## cubic tantalum(V) oxide in Fm-3m
ML-HSEsol results
predicted energy band gap: 4.5 eV

## monoclinic Bi<sub>2</sub>LiClO<sub>3</sub>F<sub>8</sub> in C2/c
ML-HSE06 results
predicted energy band gap: 5.6 eV

## tetragonal Tl<sub>2</sub>Hf<sub>5</sub>K<sub>4</sub>Se<sub>2</sub>O<sub>19</sub> in P4/nmm
ML-DD-RSH-CAM with spin-orbit coupling results
predicted energy band gap: 4.6 eV

## triclinic silver palladium gold fluoride Ag<sub>2</sub>PdAuF<sub>6</sub> in P-1
ML-HSE06 results
predicted energy band gap: 1.9 eV

## rhombohedral rubidium lanthanum neptunium sulfide Rb<sub>4</sub>LaNp<sub>3</sub>S<sub>8</sub> in R-3m
ML-HSE06 results
predicted energy band gap: 1.4 eV

## trigonal ZrCaTeO<sub>6</sub> in P312
ML-HSE06 results
predicted energy band gap: 4.6 eV

## monoclinic ScPbBS<sub>4</sub> in P2<sub>1</sub>
ML-HSE06 results
predicted energy band gap: 2.7 eV

## monoclinic CuSiF<sub>6</sub>·4H<sub>2</sub>O in P2<sub>1</sub>/c
ML-HSE06 results
predicted energy band gap: 5.0 eV